Machine-learning estimates, not calculations

crystal  functional  interface separation energy [J m⁻²]
Nb₅Ge₃ (110) covered by Au (110)  ML-predicted r²SCAN+rVV10  3.43
Cs (110) covered by Mg (0001)  ML-predicted r²SCAN+rVV10  0.48
TiSi (110) covered by WC (112̄0)  ML-predicted r²SCAN+rVV10  3.87
BaSe₃ (100) covered by GeS (100)  ML-predicted r²SCAN+rVV10  0.37